Surrogate-model predictions

Compound & Case & Method & Stabilization energy of the pair in B_Hf(0) + La_Hf(0) → B_Hf–La_Hf(0) [eV] \\
\hline
baddeleyite-type HfO2 & La substituting for Hf immediately neighbouring one B atom in place of a host Hf atom & ML-HSE06 & 1.98 \\